Estimates for ideal, clean interfaces

Compound; Theory; Remark; Work of separation [J m-2]
Sn(110) [I4_1/amd]/ZrSe3(001) [P2_1/m]; estimated r2SCAN+rVV10; this method failed a lab check: work of separation; 0.49
Ba2ZrO4(001) [I4/mmm]/K3As(0001) [P6_3/mmc]; estimated r2SCAN+rVV10; -; 0.4
Bi3Se4(0001) [R-3m]/TiGa3(101) [I4/mmm]; estimated r2SCAN+rVV10; -; 1.55
Ba3P4(100) [Fdd2]/PbTiO3(100) [P4mm]; estimated r2SCAN+rVV10; -; 0.89
NbC(100) [Fm-3m]/TaAs2(20-1) [C2/m]; estimated r2SCAN+rVV10; -; 1.41
In(101) [I4/mmm]/LaH2(110) [Fm-3m]; estimated r2SCAN+rVV10; -; 1.3
YbHg(110) [Pm-3m]/ThOS(001) [P4/nmm]; estimated r2SCAN+rVV10; this method failed a lab check: work of separation; 1.14
ScAl3(100) [Pm-3m]/La2O2S(01-11) [P-3m1]; estimated r2SCAN+rVV10; this method failed a lab check: work of separation; 1.22